crystal & symmetry & system & theory & remark & result \\
\hline
trigonal SrZrTeO$_{6}$ & P312, no. 149 & - & ML-r2SCAN meta-GGA & - & hole mass 6.1 m_e \\
triclinic PtV$_{3}$Se$_{6}$ & P-1, no. 2 & - & ML-r2SCAN meta-GGA & without LO-TO splitting & highest zone-center phonon frequency 293 cm⁻¹ \\
monoclinic Os$_{3}$As$_{2}$S$_{4}$ & P2$_{1}$/c, no. 14 & Se-for-As substitution (Se$_\text{As}$) & ML-r2SCAN+rVV10 with HSE06 band edges & further charges may be stable & transition level above valence band (0/-1) 1.17 eV \\
rhombohedral Cs$_{6}$SCl$_{4}$ (10-11) surface & R-3c, no. 167 & - & ML-r2SCAN+rVV10 & - & surface energy 0.24 J/m² \\
Ga2AsP & P-4m2 & (110) surface, from the bulk band edges & ML-HSE06 hybrid DFT & - & ionization potential 5.47 eV \\
monoclinic RhPd$_{2}$As$_{6}$ (100) surface & P2$_{1}$/c, no. 14 & - & ML-RPBE & - & adsorption energy of H by RPBE 0.00 eV \\
rhombohedral ScTi$_{3}$W$_{2}$Si$_{6}$ (21-31) surface & R-3m, no. 166 & - & ML-r2SCAN meta-GGA & - & surface energy 2.05 J/m² \\
monoclinic Si$_{2}$H$_{42}$C$_{11}$N$_{11}$ & P2$_{1}$, no. 4 & - & ML-r2SCAN+rVV10 & - & formation energy -0.23 eV per atom \\